A fitted model's guesses for materials that may not exist (not simulated directly).

[ML-r2SCAN+rVV10 with HSE06 band edges] InGaO3(10-10) (P63/mmc) grown on Sr3GaN3(0001) (P63/m): valence offset (film less substrate) = -1.8 eV